Estimated by a model fitted to DFT

When Zr-site P neighboring vanadium at an interstitial site in baddeleyite (ZrO$_{2}$) is calculated with surrogate HSE06, the binding energy (positive if they attract) (P_Zr(-3) + vanadium_i(0) → P_Zr–vanadium_i(-3)) is 2.12 eV.
We ran ML-estimated HSE06 on a nearest-neighbor pair of interstitial Ni and a N atom occupying an O site in tetragonal GeO2 and found that its association energy for N_O(-1) + Ni_i(0) → N_O–Ni_i(-1) is 0.55 eV.
We ran estimated HSE06 on the 1NN complex of substitutional F on the Si site with Sn on the Ge sublattice in zinc-blende SiGe (F-43m) (an ordered alloy) (remark: shallow levels aren't counted) and found that its energy of the +3/+2 transition above the valence band top is 0.02 eV.
We ran ML-estimated HSE06 on the 1NN complex of a single Ti atom replacing Al with a single K interstitial in α-Al2O3 and found that its binding energy with pair and constituents neutral is 2.75 eV.
When a missing Ga atom paired with a Co_i interstitial in β-Ga2O3 is calculated with ML-predicted HSE06, the binding energy of the pair in charge state -1 is 3.99 eV.
When C hopping via vacancies in Ge (Fd-3m) (diamond-cubic, on Ge's site, paired with a vacancy of Ge, charge -1) is calculated with ML-estimated HSE06, the migration barrier is 2.31 eV.
When La migration by the vacancy mechanism in MgO (Fm-3m) (rock-salt, on Mg's site, paired with a vacancy of Mg, charge -1) is calculated with ML-predicted r2SCAN, the migration barrier is 3.09 eV.
We ran ML-HSE06 on the Br_S-Na_W pair in tungstenite (WS2) (P63/mmc) and found that its association energy for Br_S(+1) + Na_W(-1) → Br_S–Na_W(0) is 1.15 eV.
When F in place of one As atom next to a Si atom occupying an As site in cubic GaAs is calculated with ML-HSE06 (remark: shallow levels aren't counted), the +1/-1 level below the conduction band minimum is 0.39 eV.
When Mn migration by the interstitial mechanism in HfZrO4 (Pc) (ordered ferroelectric, charge +3) is calculated with estimated r2SCAN, the kinetic barrier to long-range diffusion is 2.21 eV.
We ran ML-predicted HSE06 on As occupying one O site as a nearest neighbour of substitutional Ge on the Si site in α-quartz SiO2 (remark: shallow levels aren't counted) and found that its location of ε(0/-1) above the valence band edge is 3.84 eV.
We ran surrogate HSE06 on the C_B-Ga_B pair in h-BN (P63/mmc) (remark: shallow levels aren't counted) and found that its transition level above valence band (-1/-2) is 5.55 eV.
We ran ML-predicted HSE06 on the Fe_Si-C_i complex in hafnon, HfSiO4 (remark: shallow levels aren't counted) and found that its transition level for -3/-4 relative to the VBM is 5.68 eV.
We ran ML-estimated HSE06 on Ti on Zn's site next to Ti on Zn's site in zinc-blende ZnSe and found that its fixed-charge binding energy for Ti_Zn(0) + Ti_Zn(0) → Ti_Zn–Ti_Zn(0) is 0.22 eV.
When the nearest-neighbour pair of Ag at a site normally held by Ga and one Zr atom in place of a host Ga atom in hexagonal GaN is calculated with ML-predicted HSE06 (remark: shallow levels aren't counted), the 0/-1 level relative to the VBM is 1.17 eV.
We ran ML-HSE06 on Fe migration by the interstitial mechanism in YOF (R-3m) (rhombohedral, charge 0) and found that its migration barrier is 1.85 eV.
When Ag on Be's site next to a vacancy of O in bromellite (BeO) is calculated with estimated HSE06 (remark: shallow levels aren't counted), the transition level below conduction band (-1/-2) is 0.89 eV.
We ran ML-HSE06 on the Fe_Sn-Sr_Sn complex in litharge-type SnO and found that its fixed-charge binding energy for Fe_Sn(+1) + Sr_Sn(0) → Fe_Sn–Sr_Sn(+1) is 0.14 eV.
We ran ML-r2SCAN on Al migration by the interstitial mechanism in HfO2 (Pca21) (polar orthorhombic, charge -1) and found that its migration barrier is 1.52 eV.
When a nearest-neighbor pair of a missing Zn atom and a V_In vacancy in InGaZnO4 (P2/m) (an ordered alloy) is calculated with ML-HSE06 (remark: shallow levels aren't counted), the energy of the -1/-2 transition above the valence band top is 1.56 eV.
We ran ML-predicted HSE06 hybrid DFT on a titanium atom occupying a silicon lattice site adjacent to a vanadium atom occupying a silicon lattice site in 4H-SiC (P6_3mc) (remark: shallow levels aren't counted) and found that its transition level above valence band (+1/0) is 1.06 eV.
We ran ML-HSE06 on the Cu_Al-Sr_Al complex in rhombohedral LaAlO3 (remark: shallow levels aren't counted) and found that its thermodynamic charge transition level (+1/0) from the valence band is 0.65 eV.
We ran ML-HSE06 on Sb_Ca–V_Ca pair, q = +1 in CaF2 (fluorite-type) and found that its migration barrier is 2.69 eV.
We ran ML-predicted HSE06 on Al on Si's site next to Cl on Si's site in diamond cubic Si (Fd-3m) (remark: shallow levels aren't counted) and found that its ε(+2/+1) measured down from the conduction band edge is 0.57 eV.
We ran ML-estimated r2SCAN on vacancy-assisted H on Ni sites (with V_Ni) in NiSi2 (fluorite-type) and found that its migration enthalpy is 1.97 eV.
We ran ML-HSE06 on the Al_La-Sb_La complex in hexagonal La2O3 (remark: shallow levels aren't counted) and found that its 0/-2 thermodynamic level (from VBM) is 4.18 eV.
When the nearest-neighbour configuration of the K_Ti substitutional defect and the C-on-Sr substitution in tetragonal SrTiO3 is calculated with ML-estimated HSE06, the neutral binding energy is 3.85 eV.
When a complex of substitutional Cl on the O sublattice and a Si atom occupying a Sn site in rutile SnO2 is calculated with ML-predicted HSE06, the binding energy of the neutral pair is 0.57 eV.
We ran ML-predicted HSE06 on B on Al's site next to Si on N's site in wurtzite AlN (remark: shallow levels aren't counted) and found that its transition level below conduction band (+3/+2) is 4.13 eV.
We ran ML-estimated HSE06 on interstitial arsenic diffusion in ZrSiO4 (I41/amd) (zircon-type, charge 0) and found that its energy barrier for diffusion (excluding formation) is 0.52 eV.
We ran estimated HSE06 on substitutional F on the As site immediately neighbouring a single Cu interstitial in B3 AlAs and found that its energy released by the reaction F_As(-2) + Cu_i(+1) → F_As–Cu_i(-1) is 1.79 eV.
When a nearest-neighbor pair of a Cr atom at an interstitial site and C at a S site in bulk 2H-MoS2 is calculated with ML-HSE06, the Fermi-level-dependent binding energy at the valence band's top is 1.21 eV.